Machine-learning estimates, not calculations

tetragonal Hf3Ge2(100)/cubic Ni3Ge(100) stack by estimated r2SCAN+rVV10 => work of separation (WoS) 4.89 J m-2
hexagonal Ni3N(0001)/rhombohedral CuRhO2(10-14) stack by estimated r2SCAN+rVV10 (remark: this method failed a lab check: work of separation) => work of separation (WoS) 2.78 J m-2
F-43m BN(100) on I4/mmm Ba2SnO4(001) by estimated r2SCAN+rVV10 => work of separation (WoS) 0.91 J m-2
orthorhombic Fe3Al2Si4(010)/tetragonal Nb3Si2(110) stack by estimated r2SCAN+rVV10 => work of separation (WoS) 4.49 J m-2
MgCO3(10−14) covered by Tl(0001) by estimated r2SCAN+rVV10 (remark: this method failed a lab check: a work of adhesion's change between two substrates) => interfacial cleavage energy 0.36 J m-2
fcc Pt(110)/trigonal La2O2S(0001) stack by estimated r2SCAN+rVV10 (remark: this method failed a lab check: work of separation) => work of separation (WoS) 1.65 J m-2
MAX-phase Zr2InN(0001)/hexagonal Sr(10-11) stack by estimated r2SCAN+rVV10 => work of separation (WoS) 1.78 J m-2
C2/m Ni3Sn4(100) on Fm-3m TbAs(100) by estimated r2SCAN+rVV10 => work of separation (WoS) 1.81 J m-2
cubic LaPd3(111)/fcc Al(110) stack by estimated r2SCAN+rVV10 => work of separation (WoS) 2.71 J m-2
cubic Ti2C(111)/trigonal SnS2(0001) stack by estimated r2SCAN+rVV10 (remark: this method failed a lab check: work of separation) => work of separation (WoS) 4.15 J m-2
defect chalcopyrite ZnAl2Te4(100)/cubic LiBr(100) stack by estimated r2SCAN+rVV10 => work of separation (WoS) 0.15 J m-2
Pm-3m ScPt3(110) on R-3m Sr2NBr(10-14) by estimated r2SCAN+rVV10 (remark: this method failed a lab check: work of separation) => work of separation (WoS) 2.03 J m-2
chalcopyrite AgAlTe2(110)/trigonal Li2CeP2(0001) stack by estimated r2SCAN+rVV10 => work of separation (WoS) 0.39 J m-2
WC-type ZrTe(10-10)/orthorhombic BiInO3(110) stack by estimated r2SCAN+rVV10 (remark: this method failed a lab check: work of separation) => work of separation (WoS) 0.41 J m-2
hexagonal Mg(0001)/B2 PrMg(110) stack by estimated r2SCAN+rVV10 => work of separation (WoS) 1.48 J m-2
cubic TiIr3(100)/NaCl-type ThGe(100) stack by estimated r2SCAN+rVV10 => work of separation (WoS) 4.2 J m-2
B2O3(01−11) covered by Ag(001) by estimated r2SCAN+rVV10 (remark: this method failed a lab check: a work of adhesion's change between two substrates) => interfacial cleavage energy 0.36 J m-2
Fm-3m Au(110) on Fm-3m Na2Se(110) by estimated r2SCAN+rVV10 (remark: this method failed a lab check: work of separation) => work of separation (WoS) 0.96 J m-2
cubic PtAl(110)/trigonal SiO2(01-11) stack by estimated r2SCAN+rVV10 (remark: this method failed a lab check: work of separation) => work of separation (WoS) 1.95 J m-2
Pm-3m NiAl(110) on Cmcm HfTe5(010) by estimated r2SCAN+rVV10 => work of separation (WoS) 0.66 J m-2
tetragonal Hf2Si(211)/C15 ScNi2(110) stack by estimated r2SCAN+rVV10 => work of separation (WoS) 4.03 J m-2
tetragonal Sr2Nb5O9(001)/cubic CuI(100) stack by estimated r2SCAN+rVV10 (remark: this method failed a lab check: work of separation) => work of separation (WoS) 0.96 J m-2
tetragonal CoGa3(111)/hexagonal MoSe2(0001) stack by estimated r2SCAN+rVV10 (remark: this method failed a lab check: work of separation) => work of separation (WoS) 0.63 J m-2
Ta2O5(111) covered by Pd(111) by estimated r2SCAN+rVV10 (remark: this method failed a lab check: a work of adhesion's change between two substrates) => interfacial cleavage energy 1.08 J m-2
CrB-type NiB(111)/hexagonal YCu5(10-10) stack by estimated r2SCAN+rVV10 => work of separation (WoS) 3.12 J m-2
Fd-3m LaRh2(111) on Pm-3m YMg(110) by estimated r2SCAN+rVV10 => work of separation (WoS) 2.38 J m-2
Pnma PtGe(001) on Fm-3m RbF(100) by estimated r2SCAN+rVV10 (remark: this method failed a lab check: work of separation) => work of separation (WoS) 0.36 J m-2
P-3m1 CaMg2As2(0001) on Fm-3m CeO2(111) by estimated r2SCAN+rVV10 => work of separation (WoS) 0.97 J m-2
cubic SrTl(100)/tetragonal TiAl(110) stack by estimated r2SCAN+rVV10 => work of separation (WoS) 2.18 J m-2
cubic Yb(110)/cubic LaRu2(100) stack by estimated r2SCAN+rVV10 => work of separation (WoS) 2.41 J m-2
cubic LaCd(110)/hexagonal CuScO2(10-10) stack by estimated r2SCAN+rVV10 (remark: this method failed a lab check: work of separation) => work of separation (WoS) 1.48 J m-2
trigonal ZrTe2(0001)/tetragonal K2PdCl4(100) stack by estimated r2SCAN+rVV10 (remark: this method failed a lab check: work of separation) => work of separation (WoS) 0.19 J m-2